ML-r2SCAN meta-GGA predicts that the (001) surface of BaLi2B18Ru6 (space group Pmm2) has a surface energy of 1.23 J/m2. ML-r2SCAN meta-GGA gives the (01-18) surface of CoRu3Sb9Te3 (space group R-3) a surface energy of 0.90 J/m2.